Output of a DFT surrogate

When the interface between Yb and Ge(111) is calculated with ML-r2SCAN with HSE06 band edges (remark: this method failed a lab check), the Schottky barrier height for electrons is 0.4 eV.

When C6H15BrN2O4 (P21) is calculated with ML-r²SCAN, the average linear thermal expansion coefficient at 300 K is 23 ppm/K.

We ran ML-r2SCAN+rVV10 on amorphous Si73Bi27 oxide (remark: a learned potential made the glass) and found that its mass per unit volume is 4.1 g/cc.

We ran ML-r2SCAN+rVV10 with HSE06 band edges on hexagonal Nb3Te4(11-20)/cubic NaF(100) (remark: this method failed a lab check) and found that its Schottky barrier height for electrons is 4.2 eV.

We ran ML-r2SCAN+rVV10 on Ti-ended Ti2GaC(0001) (211 MAX structure) with a Cu(001) overlayer (remark: this method failed a lab check) and found that its work of separation (WoS) is 4.3 J/m².

When the (110) surface of GeW2O6 (P42/mnm) is calculated with ML-r²SCAN, the vacuum work function is 5.0 eV.

We ran ML-r2SCAN+rVV10 on N3Ni93Ta4 glass (2.710 g/cm3) (remark: a learned potential made the glass) and found that its Young's modulus of elasticity is 198 GPa.

When the PbTi0.25Zr0.75O3/Sr0.5Pb0.5Zr0.75Ti0.25O3 interface, coherently strained to (001)-oriented SrSnO3 is calculated with an ML model of a dielectric-dependent hybrid with spin–orbit coupling (remark: this method failed a lab check), the VBO (PbZr0.75Ti0.25O3 − Sr0.5Pb0.5Zr0.75Ti0.25O3) is 0.0 eV.